Rough figures, taken from calculations and perturbed at random.

If approximate r²SCAN is used for Co hopping between interstitial positions in rutile SnO2 (P4_2/mnm, charge state +3) (remark: At the highest saddle the closed shell isn't the lowest electronic state; If the spin changes on the way, to 2 unpaired electrons, the barrier in r2SCAN could be as low as 1.11 eV; If the spin changes on the way, to 2 unpaired electrons, the barrier in HSE06 could be as low as 0.92 eV; If the spin changes on the way, to 4 unpaired electrons, the barrier in r2SCAN in the smaller cell could be as low as 1.18 eV), the resulting migration barrier (along [0 0 1]) is 2.4 eV.
[approximate r²SCAN] The binding energy (positive if they attract) (Si_Al(+1) + Y_Al(0) → Si_Al–Y_Al(+1)) for the Si–Y complex (Si_Al–Y_Al) in w-AlN is about 0.00 eV.
For the Te–vacancy pair moving on the As sublattice in zinc-blende BAs (F-43m, charge state -2) (remark: In r2SCAN the search met a form with two or more host atoms on other elements' sites, 8.0 eV under the path's top; The r2SCAN search in 64 sites also met a path whose top is at only about 7.8 eV; The program warned of excitonic_instability at the lowest form or on the highest hop, so an electronic state may not be the lowest), we find the approximate r²SCAN top of the highest hop in which the guest moves to be 6.9 eV.
The approximate r²SCAN value of the migration barrier (in all three dimensions) for Si hopping between interstitial positions in bixbyite Y2O3 (Ia-3, charge state 0) is 1.32 eV.
Within the approximate HSE approximation, the binding energy (positive if they attract) (Fermi level at mid-gap) for the vacancy–H complex (V_Sn–H_i) in α-SnO (P4/nmm) takes the value 1.65 eV.
